Estimates for ideal, clean interfaces

Formula & Functional & Remark & Work of separation [J/m²] \\
\hline
P4/nmm ZrSiS(001) on Pbcn MgNb2O6(110) & estimated r2SCAN+rVV10 & this method failed a lab check: work of separation & 0.5 \\
tetragonal BaWO$_4$(112) on rhombohedral Al$_2$O$_3$(01-12) & estimated r2SCAN+rVV10 & - & 1.2 \\
tetragonal VNi$_3$(112) on cubic LuPd(110) & estimated r2SCAN+rVV10 & - & 3.8 \\
Fd-3m Si(100) on Pnma CaTiO3(100) & estimated r2SCAN+rVV10 & - & 1.5 \\
Ir(001) on a Ta-terminated Ta$_2$N(0001) substrate & estimated r2SCAN+rVV10 & this method has passed no lab check, and failed one on pairs that react & 7.6 \\
Fm-3m Cu(110) on Im-3m Ra(110) & estimated r2SCAN+rVV10 & - & 1.9 \\
rock-salt HoN(100) on monoclinic MgV$_2$O$_6$(10-1) & estimated r2SCAN+rVV10 & - & 1.1 \\
Au(111) on an YPO$_4$(100) substrate & estimated r2SCAN+rVV10 & this method failed a lab check: a work of adhesion's change between two substrates & 0.6 \\
tetragonal Nb$_5$Se$_4$(110) on cubic HfO$_2$(111) & estimated r2SCAN+rVV10 & this method failed a lab check: work of separation & 0.8 \\
orthorhombic Sc$_2$S$_3$(001) on PuBr3-type DyCl$_3$(001) & estimated r2SCAN+rVV10 & - & 0.3 \\
tetragonal Ni$_3$P(100) on tetragonal TaMoN(001) & estimated r2SCAN+rVV10 & - & 2.4 \\
B2 TiRe(100) on B2 VTc(111) & estimated r2SCAN+rVV10 & - & 6.1 \\
Pm-3m YbIn(111) on P63/mmc Ru(0001) & estimated r2SCAN+rVV10 & - & 3 \\
L12 NbRh$_3$(100) on tetragonal InGaP$_2$(001) [zincblende (100)] & estimated r2SCAN+rVV10 & this method failed a lab check: work of separation & 3.9 \\
orthorhombic ZrTe$_5$(010) on TaN(10-10) (P-62m) & estimated r2SCAN+rVV10 & - & 1.4 \\
Fm-3m Cu(111) on Fm-3m Pb(100) & estimated r2SCAN+rVV10 & - & 1.8 \\